Estimated by a model fitted to DFT

crystal  functional  remark  work of interfacial separation [J m-2]
cubic Ta (111)/trigonal CaZn₂P₂ (0001)  ML-predicted r2SCAN+rVV10  this method failed a lab check: work of separation  3.09
cubic Li (100)/tetragonal ZnP₂ (001)  ML-predicted r2SCAN+rVV10  this method failed a lab check: work of separation  1.64
hexagonal Ru (101̄0)/cubic LaNi₂ (111)  ML-predicted r2SCAN+rVV10  -  4
Pm-3m SrTl(100) on P63/mmc Lu(0001)  ML-predicted r2SCAN+rVV10  -  2.18